{"formula": "ZnCdSi2P4", "sg": "I-4, No. 82", "xc": "ML-r2SCAN shifted to the HSE06 gap", "direct absorption at 589 nm [per μm]": 0.1}
{"formula": "Sr4Mg3Al2Cd3H8", "sg": "R-3m", "xc": "ML-r²SCAN", "absorption of a small sphere in water (400 to 700 nm) [μm²/μm³]": 18.8}
{"formula": "BaLu2Tl2Ni3Se8", "sg": "Cm, No. 8", "xc": "ML-r2SCAN+rVV10 shifted to the HSE06 gap", "estimated onset above band gap [eV]": 0.242}
{"formula": "TiTaZn", "sg": "Cmcm", "xc": "ML-r²SCAN", "lowest plasmon [eV]": 18.2}
{"formula": "Al0.9375Ga0.0625As0.5P0.5–Al0.3125In0.6875P heterointerface (substrate: GaSb(001))", "xc": "ML-HSE06 with spin–orbit coupling", "estimated first layer's gap [eV]": 0.82}
{"formula": "Ta5NbSi12Rh3W3", "sg": "Amm2, No. 38", "xc": "ML-r²SCAN", "elastic constant (C44) [GPa]": 137.7}
{"formula": "sodium strontium iron arsenide (NaSr4Fe2As5)", "sg": "Pca2_1, No. 29", "xc": "ML-r2SCAN+rVV10 and r2SCAN", "mean longitudinal polar phonon [meV]": 21.5}
{"formula": "FeNi2Pt2", "sg": "I4/mmm", "xc": "ML-r²SCAN", "permittivity at 633 nm (ε2)": 26.0}
{"formula": "lanthanum carbide (La4C3)", "sg": "I-43d, No. 220", "xc": "ML-HSE", "estimated band gap with spin-orbit coupling [eV]": 0.55}
{"formula": "silver aluminum tin selenide (AgAlSnSe4)", "sg": "I-4, No. 82", "xc": "ML-r2SCAN+rVV10 and r2SCAN", "hole Frohlich coupling": 0.84}
{"formula": "Sn3N4", "sg": "P31c", "case": "N vacancy", "xc": "ML-HSE", "remark": "further charges may be stable", "transition level below conduction band (+1/0) [eV]": 0.13}
{"formula": "CaCuHgF8", "sg": "C2/m", "xc": "ML-r2SCAN+U", "distance to the next conduction band of its spin [eV]": 0.21}
{"formula": "scandium vanadium tungsten oxide (Sc8V7WO32)", "sg": "P1, No. 1", "xc": "ML-r2SCAN shifted to the HSE06 gap", "direct absorption at 589 nm [per μm]": 0.3}
{"formula": "KGdMo2O8 (potassium gadolinium double molybdate)", "sg": "P-1, No. 2", "xc": "ML-r2SCAN+U", "density [g/cm³]": 4.86}
{"formula": "Sn0.75Si0.25–In0.1875Al0.625Ga0.1875As heterointerface (substrate: InP(001))", "xc": "ML-HSE06 with spin–orbit coupling", "estimated first layer's gap [eV]": 0.468}
{"formula": "tungsten silicide (W3Si4)", "sg": "I4mm, No. 107", "xc": "ML-r²SCAN", "mean sound speed [km/s]": 4.46}
{"formula": "zinc scandium gallium telluride (ZnScGaTe4)", "sg": "Imma, No. 74", "xc": "ML-r²SCAN", "vibrational free energy (600 K) [meV/atom]": -209}
{"formula": "Hf3Sn2Zn3 intermetallic", "sg": "P-62m, No. 189", "xc": "ML-r²SCAN", "plasmonic quality −ε1/ε2 at 633 nm": 0.00}
{"formula": "SrAl2 intermetallic", "sg": "P6_3mc, No. 186", "xc": "ML-r²SCAN", "reflectance (450 nm) [%]": 60.1}
{"formula": "MgIn3AsTe4", "sg": "P1, No. 1", "xc": "ML-HSE", "electronic polarisability [Å³ per formula unit]": 50.9}
{"formula": "Ti12Nb3CoBi15Pb", "sg": "P63/m", "xc": "ML-r²SCAN", "unscreened plasma energy of free electrons [eV]": 2.08}
{"formula": "Ag3SeBr", "sg": "Cmcm, No. 63", "xc": "ML-HSE", "estimated band gap with spin-orbit coupling [eV]": 0.92}
{"formula": "C15H12Cl2O2", "sg": "P-1, No. 2", "xc": "ML-r2SCAN+rVV10 shifted to the HSE06 gap", "estimated onset above band gap [eV]": 0.058}
{"formula": "Bi12FeBr20", "sg": "I222", "case": "at 300 K", "xc": "ML-r2SCAN+U", "lattice thermal diffusivity [mm²/s]": 0.294}